Li4ZnHf8V4P17 (#87) by ML-PBEsol -> shear modulus μ 67 GPa
Ba2SrPb2As4 (C2/m) by ML-r2SCAN+rVV10 -> Drude plasma frequency 1.87 eV
β-In0.25Ga1.75O3/β-Al1.5Ga0.5O3 heterostructure, (−201) orientation, at the in-plane lattice constant of β-Al0.25Ga1.75O3 by an ML model of a dielectric-dependent hybrid + spin-orbit coupling (remark: this method failed a lab check) -> electron barrier from β-In0.25Ga1.75O3 into β-Al1.5Ga0.5O3 1.29 eV
a-SiAsPTeS (atomic ratio Si:As:P:Te:S = 17:24:22:9:28) by ML-r2SCAN+D3 (remark: a learned potential made the glass) -> predicted electronic gap not counting tail states 1.65 eV